Predictions of a model fitted to DFT for materials that may not exist:

When LuCoGa4Sn (P4/mmm) is calculated with ML-r²SCAN+rVV10, the formation energy is -0.3 eV per atom.
When the SrO(001) (rock salt structure)/TiAl(101) interface is calculated with ML-r²SCAN+rVV10 with HSE06 band edges, the electron injection barrier is 1.0 eV.
We ran ML-r²SCAN on Ba2EuTaO6 (R-3) (remark: without LO-TO splitting) and found that its top zone-centre optical mode is 799 cm⁻¹.
We ran ML-HSE06 + spin-orbit coupling on the junction between In0.625Ga0.375As0.9375P0.0625 and InAlAs (In content 31.25%), (001) orientation, at the in-plane lattice constant of GaAs (remark: this method failed a lab check) and found that its valence-band offset (In0.625Ga0.375As0.9375P0.0625 minus In0.3125Al0.6875As) is 0.4 eV.